ML-HSE06 with spin–orbit coupling predicts that GaAs1−xSbx (x = 0.0625)/AlP, coherently strained to (001)-oriented In0.125Ga0.875As (remark: this method failed a lab check) has a ΔEv (GaAs0.9375Sb0.0625 relative to AlP) of 0.95 eV. ML-HSE06 with spin–orbit coupling predicts that AlxGa1−xN (x = 0.75)/In0.125Al0.5625Ga0.3125N, coherently strained to (10−10)-oriented ZnO (remark: this method failed a lab check) has a ΔEv (Al0.75Ga0.25N relative to In0.125Al0.5625Ga0.3125N) of -0.17 eV. ML-HSE06 with spin–orbit coupling gives Hg0.4375Cd0.5625S/Cd0.875Mg0.125S on GaSb(001) (remark: this method failed a lab check) a ΔEv (Hg0.4375Cd0.5625S relative to Cd0.875Mg0.125S) of 0.35 eV. ML-HSE06 with spin–orbit coupling predicts that GaAs1−xPx (x = 0.25)/MgS1−xSex (x = 0.9375), coherently strained to (001)-oriented GaAs (remark: this method failed a lab check) has a ΔEv (GaAs0.75P0.25 relative to MgS0.0625Se0.9375) of 1.71 eV. ML-HSE06 with spin–orbit coupling predicts that In0.375Al0.625As0.625P0.375/In0.4375Al0.1875Ga0.375As0.375P0.625, coherently strained to (001)-oriented InP (remark: this method failed a lab check) has a ΔEv (In0.375Al0.625As0.625P0.375 relative to In0.4375Al0.1875Ga0.375As0.375P0.625) of -0.14 eV. ML-HSE06 with spin–orbit coupling predicts that In0.25Al0.75As0.3125P0.6875/AlAs0.25P0.75 on Ge(110) (remark: this method failed a lab check) has a ΔEv (In0.25Al0.75As0.3125P0.6875 relative to AlAs0.25P0.75) of 0.11 eV. ML-HSE06 with spin–orbit coupling predicts that In0.4375Al0.5625As0.25P0.75/Ge1−xSnx (x = 0.125), coherently strained to (110)-oriented InP (remark: this method failed a lab check) has a ΔEv (In0.4375Al0.5625As0.25P0.75 relative to Ge0.875Sn0.125) of -1.16 eV. ML-HSE06 with spin–orbit coupling predicts that In0.625Ga0.375As0.125P0.875/InxGa1−xP (x = 0.375), coherently strained to (001)-oriented InP (remark: this method failed a lab check) has a ΔEv (In0.625Ga0.375As0.125P0.875 relative to In0.375Ga0.625P) of -0.07 eV. ML-HSE06 with spin–orbit coupling gives InxGa1−xSb (x = 0.25)/AlP, coherently strained to (001)-oriented InP0.4375Sb0.5625 (remark: this method failed a lab check) a ΔEv (In0.25Ga0.75Sb relative to AlP) of 0.85 eV. ML-HSE06 with spin–orbit coupling gives InxGa1−xN (x = 0.0625)/GaN, coherently strained to (10−10)-oriented GaN (remark: this method failed a lab check) a ΔEv (In0.0625Ga0.9375N relative to GaN) of 0.05 eV. ML-HSE06 with spin–orbit coupling predicts that InxAl1−xSb (x = 0.625)/InxGa1−xSb (x = 0.0625), coherently strained to (001)-oriented InAs (remark: this method failed a lab check) has a ΔEv (In0.625Al0.375Sb relative to In0.0625Ga0.9375Sb) of 0.01 eV. ML-HSE06 with spin–orbit coupling predicts that InAs/InxGa1−xP (x = 0.6875), coherently strained to (001)-oriented Al0.25Ga0.75P (remark: this method failed a lab check) has a ΔEv (InAs relative to In0.6875Ga0.3125P) of 0.77 eV. ML-HSE06 with spin–orbit coupling gives In0.625Ga0.375P/In0.6875Al0.1875Ga0.125As on InP(110) (remark: this method failed a lab check) a ΔEv (In0.625Ga0.375P relative to In0.6875Al0.1875Ga0.125As) of -0.30 eV. ML-HSE06 with spin–orbit coupling gives In0.625Ga0.375As0.9375P0.0625/InxAl1−xAs (x = 0.5), coherently strained to (001)-oriented In0.5Al0.5As (remark: this method failed a lab check) a ΔEv (In0.625Ga0.375As0.9375P0.0625 relative to In0.5Al0.5As) of 0.28 eV. ML-HSE06 with spin–orbit coupling gives In0.3125Ga0.6875As0.8125Sb0.1875/In0.3125Al0.125Ga0.5625As, coherently strained to (001)-oriented GaAs (remark: this method failed a lab check) a ΔEv (In0.3125Ga0.6875As0.8125Sb0.1875 relative to In0.3125Al0.125Ga0.5625As) of 0.37 eV. ML-HSE06 with spin–orbit coupling gives In0.1875Al0.75Ga0.0625As/AlxGa1−xP (x = 0.5), coherently strained to (001)-oriented In0.5625Al0.4375P (remark: this method failed a lab check) a ΔEv (In0.1875Al0.75Ga0.0625As relative to Al0.5Ga0.5P) of 0.15 eV. ML-HSE06 with spin–orbit coupling gives InxGa1−xAs (x = 0.25)/AlxGa1−xP (x = 0.8125), coherently strained to (001)-oriented InP (remark: this method failed a lab check) a ΔEv (In0.25Ga0.75As relative to Al0.8125Ga0.1875P) of 0.59 eV. ML-HSE06 with spin–orbit coupling gives GaAs/AlAs1−xPx (x = 0.6875), coherently strained to (110)-oriented Ge (remark: this method failed a lab check) a ΔEv (GaAs relative to AlAs0.3125P0.6875) of 0.81 eV. ML-HSE06 with spin–orbit coupling predicts that In0.375Ga0.625As/Al0.125Ga0.875P0.5Sb0.5 on GaAs(001) (remark: this method failed a lab check) has a ΔEv (In0.375Ga0.625As relative to Al0.125Ga0.875P0.5Sb0.5) of -0.20 eV. ML-HSE06 with spin–orbit coupling predicts that Al0.3125Ga0.6875As0.5Sb0.5/In0.6875Al0.3125As0.5P0.5, coherently strained to (001)-oriented InP (remark: this method failed a lab check) has a ΔEv (Al0.3125Ga0.6875As0.5Sb0.5 relative to In0.6875Al0.3125As0.5P0.5) of 0.61 eV. ML-HSE06 with spin–orbit coupling predicts that GaAs/ZnS, coherently strained to (001)-oriented InAs (remark: this method failed a lab check) has a ΔEv (GaAs relative to ZnS) of 1.10 eV. ML-HSE06 with spin–orbit coupling gives AlAs1−xPx (x = 0.0625)/GaAs1−xSbx (x = 0.5625), coherently strained to (110)-oriented Ge0.875Sn0.125 (remark: this method failed a lab check) a ΔEv (AlAs0.9375P0.0625 relative to GaAs0.4375Sb0.5625) of -1.18 eV. ML-HSE06 with spin–orbit coupling predicts that InxAl1−xP (x = 0.0625)/In0.5625Al0.125Ga0.3125As0.875Sb0.125, coherently strained to (001)-oriented In0.375Al0.625As (remark: this method failed a lab check) has a ΔEv (In0.0625Al0.9375P relative to In0.5625Al0.125Ga0.3125As0.875Sb0.125) of -0.85 eV. ML-HSE06 with spin–orbit coupling predicts that GaAs/ZnTe on ZnSe(001) (remark: this method failed a lab check) has a ΔEv (GaAs relative to ZnTe) of -0.32 eV. ML-HSE06 with spin–orbit coupling predicts that ZnxCd1−xSe (x = 0.1875)/InxAl1−xAs (x = 0.75), coherently strained to (001)-oriented InP (remark: this method failed a lab check) has a ΔEv (Zn0.1875Cd0.8125Se relative to In0.75Al0.25As) of -0.70 eV. ML-HSE06 with spin–orbit coupling gives InxGa1−xAs (x = 0.5)/AlAs1−xSbx (x = 0.4375), coherently strained to (001)-oriented AlAs0.8125Sb0.1875 (remark: this method failed a lab check) a ΔEv (In0.5Ga0.5As relative to AlAs0.5625Sb0.4375) of 0.04 eV. ML-HSE06 with spin–orbit coupling predicts that InAs/Al0.5Ga0.5As0.0625P0.9375, coherently strained to (001)-oriented GaAs (remark: this method failed a lab check) has a ΔEv (InAs relative to Al0.5Ga0.5As0.0625P0.9375) of 0.89 eV. ML-HSE06 with spin–orbit coupling gives InxAl1−xN (x = 0.0625)/In0.125Al0.375Ga0.5N, coherently strained to (0001)-oriented Mg0.0625Zn0.9375O (remark: this method failed a lab check) a ΔEv (In0.0625Al0.9375N relative to In0.125Al0.375Ga0.5N) of -0.32 eV. ML-HSE06 with spin–orbit coupling predicts that HgxCd1−xTe (x = 0.625)/In0.625Al0.375As0.4375P0.5625, coherently strained to (001)-oriented AlSb (remark: this method failed a lab check) has a ΔEv (Hg0.625Cd0.375Te relative to In0.625Al0.375As0.4375P0.5625) of 0.52 eV. ML-HSE06 with spin–orbit coupling predicts that Ge/Si0.15625Ge0.84375 on Si0.5Ge0.5(110) (remark: this method failed a lab check) has a ΔEv (Ge relative to Si0.15625Ge0.84375) of 0.17 eV. ML-HSE06 with spin–orbit coupling predicts that GaAs/Si1−xGex (x = 0.59375), coherently strained to (001)-oriented GaAs (remark: this method failed a lab check) has a ΔEv (GaAs relative to Si0.40625Ge0.59375) of -0.27 eV. ML-HSE06 with spin–orbit coupling predicts that AlxGa1−xN (x = 0.625)/Mg0.1875Cd0.1875Zn0.625O, coherently strained to (10−10)-oriented GaN (remark: this method failed a lab check) has a ΔEv (Al0.625Ga0.375N relative to Mg0.1875Cd0.1875Zn0.625O) of -0.28 eV.